Machine-learning estimates for possibly hypothetical materials (not calculations).

With ML-r²SCAN, we obtain for Nb3Ta/a-Al2O3 (remark: a learned potential made the glass) a unrelaxed work of separation of 2.92 J/m².
Calculations on La2NiSiO6 [R-3] with ML-HSE yield an estimated band gap of 5.08 eV.
With ML-HSE06+SOC, we obtain for the AlAs/Ge0.9375Sn0.0625 interface (substrate: InP(001)) (remark: this method failed a lab check) a hole barrier from the first layer into the second of -1.14 eV.
With ML-r2SCAN with HSE06 band edges, we obtain for a silver vacancy defect (Vac_Ag) in ordered Ba0.25Sr0.75FeAgS3 [No. 2] (remark: further charges may be stable) a transition level above valence band (0/-1) of 0.24 eV.
With ML-r2SCAN+rVV10 with HSE06 band edges, we obtain for cubic YN(100) on top of scheelite-type CaWO4(001) a valence offset (film less substrate) of 4.12 eV.
With ML-r²SCAN, we obtain for GeAsAuC2 [No. 115] a plasma frequency of 3.02 eV.
With ML-r2SCAN+rVV10, we obtain for RbSrYCl6 [P-31c] a hole mass of 9.4 m_e.
Calculations on the a-La0.8Al0.2O1.29N0.14/SiGe3 interface with ML-r2SCAN with hybrid band edges (remark: a learned potential made the glass; this method failed a lab check) yield an electron barrier of 2.16 eV.